Estimates for ideal, clean interfaces

1. orthorhombic Y3Ge5(001) covered by fcc Pt(110): estimated r2SCAN+rVV10 interface separation energy 4.3 J/m²
2. cubic Rb2PtCl6(111) covered by cubic Ge(111): estimated r2SCAN+rVV10 interface separation energy 0.55 J/m²
3. fcc Cu(100) covered by orthorhombic ZrTe5(021): estimated r2SCAN+rVV10 interface separation energy 1.36 J/m²
4. trigonal PtS2(0001) covered by hexagonal Be(0001): estimated r2SCAN+rVV10 (remark: this method failed a lab check: work of separation) interface separation energy 0.67 J/m²
5. trigonal BaMg2Bi2(0001) covered by cubic Nb3Ge(111): estimated r2SCAN+rVV10 (remark: this method failed a lab check: work of separation) interface separation energy 1.87 J/m²
6. orthorhombic BaSiN2(010) covered by tetragonal TiAl3(112): estimated r2SCAN+rVV10 (remark: this method failed a lab check: work of separation) interface separation energy 0.51 J/m²
7. cubic Mg2Sn(110) covered by orthorhombic ScAlN2(110) [wurtzite (10-10)]: estimated r2SCAN+rVV10 interface separation energy 2.07 J/m²
8. β-NaFeO2-structured LiGaO2(100)–Zr(0001) interface: estimated r2SCAN+rVV10 (remark: this method failed a lab check: a work of adhesion's change between two substrates) work of interfacial separation per unit area 2.76 J/m²
9. tetragonal Zr2Si(101) covered by MAX-phase Zr2InN(0001): estimated r2SCAN+rVV10 interface separation energy 3.13 J/m²
10. rhombohedral CaPtF6(11-20) covered by MAX-phase V2GaC(0001): estimated r2SCAN+rVV10 (remark: this method failed a lab check: work of separation) interface separation energy 5.13 J/m²
11. cubic GaSb(110) covered by orthorhombic Mo2C(101): estimated r2SCAN+rVV10 (remark: this method failed a lab check: work of separation) interface separation energy 2.27 J/m²
12. orthorhombic ZnSiN2(010) covered by tetragonal Cu2ZnGeS4(001): estimated r2SCAN+rVV10 interface separation energy 1.41 J/m²
13. trigonal ZrSe2(0001) covered by CsCl-type NdHg(110): estimated r2SCAN+rVV10 (remark: this method failed a lab check: work of separation) interface separation energy 1.23 J/m²
14. P63/mmc Ta3AlC2(0001) on Pm-3m VIr3(111): estimated r2SCAN+rVV10 interface separation energy 5.98 J/m²
15. P-3m1 MgO2H2(0001) on Fm-3m GeTe(111): estimated r2SCAN+rVV10 interface separation energy 0.24 J/m²
16. F-43m GaAs(111)B on P-3m1 Pr2O3(0001): estimated r2SCAN+rVV10 interface separation energy 1.1 J/m²
17. cubic Lu2Ti2O7(100) covered by cubic RbBr(100): estimated r2SCAN+rVV10 interface separation energy 0.68 J/m²
18. tetragonal MnPd(001) covered by cubic YP(100): estimated r2SCAN+rVV10 interface separation energy 2.77 J/m²
19. tetragonal Ba2OTe(001) covered by tetragonal Ni2B(101): estimated r2SCAN+rVV10 (remark: this method failed a lab check: work of separation) interface separation energy 1.04 J/m²
20. L10 MnPt(001) covered by orthorhombic Ag3Sn(100): estimated r2SCAN+rVV10 interface separation energy 2.69 J/m²
21. monoclinic ZnWO4(010) covered by hexagonal YCuO2(10-10): estimated r2SCAN+rVV10 interface separation energy 0.82 J/m²
22. rock-salt KI(100) covered by orthorhombic Sb2S3(100): estimated r2SCAN+rVV10 interface separation energy 0.21 J/m²
23. rhombohedral FeBO3(0001) covered by orthorhombic BaCl2(001): estimated r2SCAN+rVV10 interface separation energy 0.92 J/m²
24. P42/mnm IrO2(100) on Cmcm ScSi(010): estimated r2SCAN+rVV10 interface separation energy 4.21 J/m²
25. monoclinic Nb2Se(001) covered by monoclinic NbTe2(20-1): estimated r2SCAN+rVV10 interface separation energy 0.79 J/m²
26. orthorhombic GeF2(101) covered by ε-ZnO2H2(001): estimated r2SCAN+rVV10 interface separation energy 0.73 J/m²
27. Fm-3m TaN(100) on Pm-3m VTc(110): estimated r2SCAN+rVV10 interface separation energy 3.88 J/m²
28. hexagonal Ru(10-11) covered by cubic LuS(100): estimated r2SCAN+rVV10 interface separation energy 2.85 J/m²
29. fluorite CaF2(111) covered by orthorhombic Au2O3(100): estimated r2SCAN+rVV10 interface separation energy 0.42 J/m²
30. anti-Ruddlesden-Popper Ca4P2O(001) covered by pyrite-type RuTe2(100): estimated r2SCAN+rVV10 interface separation energy 0.57 J/m²
31. hexagonal PtSn(10-10) covered by rhombohedral Ni3S2(10-11): estimated r2SCAN+rVV10 interface separation energy 1.16 J/m²
32. monoclinic HfS3(001) covered by cubic HfW2(100): estimated r2SCAN+rVV10 (remark: this method failed a lab check: work of separation) interface separation energy 2.84 J/m²